Estimates from a network trained on simulations (not calculations):

* ZrI3 in P63/mcm: ML-r2SCAN+rVV10 modulus of elasticity in shear 10.1 GPa
* Ti13B16CN4 in R-3m: ML-r2SCAN+rVV10 bulk elastic modulus 276 GPa
* Cr2OSe(010) surface in P21/m, from the bulk band edges: ML-HSE06 hybrid DFT ionization potential (IP) 5.18 eV
* PdSn/Si(001) Schottky contact, with W segregated at the interface: ML-r2SCAN meta-GGA interfacial energy γ 1.05 J m⁻²
* ordered Cs0.625Li0.375TiO5P in P1: ML-r2SCANh ΔHf -2.88 eV per atom
* K2Li2Y6ThSc2S16 in P21/c: ML-r2SCAN and r2SCAN+rVV10 static dielectric constant 14.0
* Ca0.71Ni0.29 glass: ML-r2SCAN meta-GGA (remark: a learned potential made the glass) formation energy relative to the pure elements 0.03 eV per atom
* AlCuLa2O6 in P21/c, neutral copper vacancy, Cu-rich chemical potentials: ML-r2SCAN meta-GGA defect formation enthalpy ΔHf 5.10 eV
* Hf2Au/4H-SiC(0001) Schottky contact: ML-r2SCAN meta-GGA interfacial energy γ 1.42 J m⁻²
* RaCa6O17Ta4(01-18) surface in R-3m, from the bulk band edges: ML-HSE06 hybrid DFT ionization potential (IP) 5.75 eV
* BeNF7 in P-1: ML-r2SCAN meta-GGA clamped-ion dielectric permittivity ε(∞) 1.86
* amorphous ZrO2/PbV interface: ML-r2SCAN meta-GGA (remark: a learned potential made the glass; this method failed a lab check) Φm,eff 4.14 eV
* cubic CoGa(110)/orthorhombic CrSBr(001) interface: ML-r2SCAN+rVV10 with HSE06 band edges (remark: this method failed a lab check) Schottky barrier Φn 0.25 eV
* Bi3As2O(301) surface in Cm: ML-r2SCAN meta-GGA surface energy per unit area 0.25 J m⁻²
* MnZr2Ge2 in P4/mbm: ML-r2SCAN+rVV10 predicted energy gap 0.00 eV
* Ca2La7AlZn2Ag in P-62m: ML-r2SCAN meta-GGA Drude plasma frequency 1.83 eV
* amorphous Ge0.15Si0.17As0.28S0.4: an ML model of a learned potential ρ 2.95 g/cm³
* P-4m2 AlInAs2(100) [zincblende (110)] on Fm-3m RbH(100), fit 2: ML-r2SCAN+rVV10 with HSE06 band edges valence band offset ΔEv (positive if lower in RbH) 0.72 eV
* amorphous Hf84Y16 oxynitride with 35% N: ML-r2SCAN+rVV10 (remark: a learned potential made the glass) ρ 9.16 g/cm³
* Rh9CrHf2 in Pm: ML-r2SCAN meta-GGA Drude plasma frequency 3.77 eV
* amorphous Al2O3/FeTi interface: ML-r2SCAN meta-GGA (remark: a learned potential made the glass) W_sep (unrelaxed) 3.17 J m⁻²
* 4H-SiC–amorphous Ga2Mg2O5 interface: ML-r2SCAN with hybrid band edges (remark: a learned potential made the glass; this method failed a lab check) electron injection barrier -0.59 eV
* Sc5Tl3O12(0001) surface in R-3: ML-r2SCAN meta-GGA ionization potential (IP) 6.39 eV
* InP0.4375As0.5625/In0.0625Al0.9375As0.4375Sb0.5625 heterojunction, strained to InP (001): ML-HSE06+SOC (remark: this method failed a lab check) conduction band offset ΔEc (positive if lower in InAs0.5625P0.4375) 0.90 eV